Surrogate-model predictions

[ML-DFT-HSE06] hexagonal BN, Be incorporated on the B sublattice complexed with Si incorporated on the N sublattice: binding energy (positive if they attract) (Be_B(0) + Si_N(+1) → Be_B–Si_N(+1)) = 2.57 eV